Surrogate-model predictions

Os(0001) on Si-ended La2SiO5(010) (X1 oxyorthosilicate structure)
functional: ML-estimated r2SCAN+rVV10
remark: this method failed a lab check: a work of adhesion's change between two substrates
interfacial cleavage energy: 1.14 J m-2

LiCl(100)/BaO(100) junction
functional: ML-estimated r2SCAN+rVV10
work of separation (WoS): 0.36 J m-2

AgAlSe<sub>2</sub>(101)/Sb<sub>2</sub>Se<sub>3</sub>(100) junction
functional: ML-estimated r2SCAN+rVV10
work of separation (WoS): 0.25 J m-2

P-3m1 CaMg2N2(10-11) on P2/c GdTaO4(11-1)
functional: ML-estimated r2SCAN+rVV10
work of separation (WoS): 1.08 J m-2

Nb<sub>3</sub>Al<sub>2</sub>C(110)/Ba<sub>3</sub>As<sub>14</sub>(010) junction
functional: ML-estimated r2SCAN+rVV10
remark: this method failed a lab check: work of separation
work of separation (WoS): 2.16 J m-2

V<sub>3</sub>B<sub>2</sub>(201)/Ag<sub>2</sub>SO<sub>4</sub>(011) junction
functional: ML-estimated r2SCAN+rVV10
remark: this method failed a lab check: work of separation
work of separation (WoS): 2.08 J m-2

IrGe(101)/Nb<sub>2</sub>B<sub>3</sub>(010) junction
functional: ML-estimated r2SCAN+rVV10
work of separation (WoS): 4.26 J m-2

FeNi<sub>3</sub>(111)/Sr<sub>4</sub>As<sub>2</sub>O(101) junction
functional: ML-estimated r2SCAN+rVV10
remark: this method failed a lab check: work of separation
work of separation (WoS): 1.56 J m-2

Hf<sub>3</sub>Si<sub>2</sub>(100)/MnPt(110) junction
functional: ML-estimated r2SCAN+rVV10
work of separation (WoS): 3.78 J m-2

MoSi<sub>2</sub>(110)/NbAu<sub>2</sub>(11-20) junction
functional: ML-estimated r2SCAN+rVV10
work of separation (WoS): 3.6 J m-2

Au(001)/WO<sub>3</sub>(−101) stack
functional: ML-estimated r2SCAN+rVV10
remark: this method failed a lab check: a work of adhesion's change between two substrates
interfacial cleavage energy: 0.48 J m-2

Ti<sub>2</sub>GaN(0001)/hexagonal MoS<sub>2</sub>(0001) junction
functional: ML-estimated r2SCAN+rVV10
remark: this method failed a lab check: work of separation
work of separation (WoS): 2.15 J m-2

NbB(010)/CsPbF<sub>3</sub>(110) junction
functional: ML-estimated r2SCAN+rVV10
remark: this method failed a lab check: work of separation
work of separation (WoS): 1.17 J m-2

fcc Co(110)/AlB2-type YSi<sub>2</sub>(10-11) junction
functional: ML-estimated r2SCAN+rVV10
work of separation (WoS): 3.54 J m-2

Cd(0001)/YAlO<sub>3</sub>(010) stack
functional: ML-estimated r2SCAN+rVV10
remark: this method failed a lab check: a work of adhesion's change between two substrates
interfacial cleavage energy: 1.21 J m-2

VTc(110)/V<sub>2</sub>C(110) junction
functional: ML-estimated r2SCAN+rVV10
work of separation (WoS): 5.06 J m-2

LaGa<sub>2</sub>(0001)/CuAl<sub>2</sub>(110) junction
functional: ML-estimated r2SCAN+rVV10
work of separation (WoS): 2.31 J m-2

Nb(110)/HfN(001) stack
functional: ML-estimated r2SCAN+rVV10
remark: this method has passed no lab check, and failed one on pairs that react
interfacial cleavage energy: 3.34 J m-2

W<sub>5</sub>Si<sub>3</sub>(110)/LiZnN(110) junction
functional: ML-estimated r2SCAN+rVV10
remark: this method failed a lab check: work of separation
work of separation (WoS): 2.83 J m-2

Ba<sub>2</sub>ZnN<sub>2</sub>(001)/Ba<sub>2</sub>MgWO<sub>6</sub>(100) junction
functional: ML-estimated r2SCAN+rVV10
work of separation (WoS): 2.96 J m-2

MgPd(110)/TiGe<sub>2</sub>(010) junction
functional: ML-estimated r2SCAN+rVV10
work of separation (WoS): 2.02 J m-2

TaRu(101)/Cr<sub>3</sub>C<sub>2</sub>(101) junction
functional: ML-estimated r2SCAN+rVV10
work of separation (WoS): 4.86 J m-2

Sr<sub>2</sub>PdO<sub>3</sub>(001)/Gd<sub>3</sub>GaO<sub>6</sub>(110) junction
functional: ML-estimated r2SCAN+rVV10
work of separation (WoS): 1.14 J m-2

Au(111)/CaTiO<sub>3</sub>(100) stack
functional: ML-estimated r2SCAN+rVV10
remark: this method failed a lab check: a work of adhesion's change between two substrates
interfacial cleavage energy: 0.65 J m-2

Fm-3m Ni(110) on P21/m TaSe3(10-2)
functional: ML-estimated r2SCAN+rVV10
work of separation (WoS): 2.28 J m-2

Ag(001) on BaWO4(001) (scheelite structure)
functional: ML-estimated r2SCAN+rVV10
remark: this method failed a lab check: a work of adhesion's change between two substrates
interfacial cleavage energy: 0.5 J m-2

TiB<sub>2</sub>(10-12)/Cu<sub>2</sub>ZnSiTe<sub>4</sub>(110) junction
functional: ML-estimated r2SCAN+rVV10
remark: this method failed a lab check: work of separation
work of separation (WoS): 2.21 J m-2

IrO<sub>2</sub>(100)/YIr<sub>2</sub>(110) junction
functional: ML-estimated r2SCAN+rVV10
work of separation (WoS): 4.03 J m-2

Ag<sub>5</sub>SbS<sub>4</sub>(110)/SrCl<sub>2</sub>(111) junction
functional: ML-estimated r2SCAN+rVV10
work of separation (WoS): 0.2 J m-2

InP(111)A/AlAs(111)A junction
functional: ML-estimated r2SCAN+rVV10
work of separation (WoS): 1.63 J m-2

RuAl(110)/TaN-ended Ta<sub>2</sub>N(11−21) stack
functional: ML-estimated r2SCAN+rVV10
remark: this method has passed no lab check, and failed one on pairs that react
interfacial cleavage energy: 4.36 J m-2

TaTe<sub>2</sub>(20-1)/Fe<sub>4</sub>N(100) junction
functional: ML-estimated r2SCAN+rVV10
work of separation (WoS): 1.68 J m-2